| Formula | Symmetry | Case | Functional | Remark | Result |
|---|---|---|---|---|---|
| Pt21Ru4Ni15CrV3 | P6/mmm, hexagonal | - | ML-r2SCAN | - | plasma energy ħω_p (r2SCAN) 3.2 eV |
| amorphous Si48Al22Y17Mg13 oxynitride with 18% N | - | - | ML-r²SCAN+rVV10 | a learned potential made the glass | energy of formation from the elements -2.8 eV per atom |
| Cd3Te2S | Im-3m, cubic | - | ML-HSE06 with spin-orbit coupling | - | estimated bandgap energy 0.1 eV |
| glassy InSnGeOx (In:Sn:Ge = 56:35:9) | - | - | ML-r2SCAN | a learned potential made the glass | static dielectric constant ε0 15 |
| Y2S3O12 | R-3c, rhombohedral | - | ML-r2SCAN | - | average electron effective mass 4 m_0 |
| film of LiZn(100) on AgCu2PS4(010) | - | - | ML-r²SCAN+rVV10 with HSE06 band edges | this method failed a lab check | n-type SBH 1.2 eV |
| Mg-Zr-Zn-Sn compound MgZrZnSn | Pmmm, orthorhombic | (100)-oriented surface | ML-r2SCAN | - | *NH3 adsorption energy ΔE from r2SCAN -1.0 eV |
| GaP0.75As0.25–GaP0.125As0.875 heterointerface on a (001) AlAs substrate | - | - | ML-HSE06 + SOC | this method failed a lab check | band offset VBM(GaAs0.25P0.75) − VBM(GaAs0.875P0.125) -0.2 eV |